Learned estimates of DFT results for known or invented materials (not calculations)

crystal, theory, unrelaxed work of separation [J/m²]
monolayer SnO on Mo(100), ML-r2SCAN+rVV10, 2.40